Estimates for ideal, clean interfaces

At the estimated r²SCAN+rVV10 level, a film of hexagonal TaB$_2$(0001) on tetragonal MgF$_2$(100) (remark: this method failed a lab check: work of separation) shows an interfacial work of separation of 0.65 J m⁻². According to estimated r²SCAN+rVV10, the Cu(111)/CdF$_2$(111) interface (remark: this method failed a lab check: a work of adhesion's change between two substrates) has an interfacial work of separation of 0.76 J m⁻².